None of the values below was calculated or measured; each is a machine-learned estimate of what the named method would yield. Some random noise has been added.

We consider Cu(111) in contact with WO₃(010) across an interface containing 3.6 atoms of Cl per square nanometre (remark: not checked against measurements), for which the surrogate DFT (r2SCAN) work of separation after relaxation is about 0.3 J/m².
The surrogate DFT (r2SCAN) number for the interfacial segregation energy of the YCu₅/Si(110) heterointerface hosting one As atom in place of a host Si atom (remark: an idealized interface) is -1.43 eV.
For the Pt(111)/tetragonal zirconia-structured ZrO₂(001) interface with Si at 7.7 atoms per nm² (remark: not checked against measurements), surrogate DFT (r2SCAN) gives the work of adhesion (energy per area to part the interface into relaxed surfaces, leaving the impurity where the energy is lower) as about 0.9 J/m².
Here the interface segregation energy (lowest-energy interface site minus semiconductor bulk site) for an interstitial Hf atom located at the SiGe(110)/NbGe₂ (CrSi2 type) boundary (remark: an idealized interface) is given by surrogate DFT (r2SCAN) as about -3.43 eV.
In this work, the relaxed interfacial work of separation for Ag(111)/IrO₂(100) with 14.2 atoms of N per square nanometre between film and substrate (remark: this method has passed no lab check, and failed one on pairs that react) at the surrogate r2SCAN+rVV10 level is about 0.9 J/m².
Surrogate hybrid DFT (HSE06) | Cl on O's site next to N on O's site in ZrSiO4 (I41/amd) | association energy (neutral defects, positive if bound) | about 4.4 eV
The surrogate hybrid DFT (HSE06) Eb for neutral defects (positive if bound) for a defect pair of H on the Si site and a Hf interstitial (H_Si–Hfᵢ) in zinc-blende SiGe (F4̄3m, an ordered alloy) is about 3.0 eV.
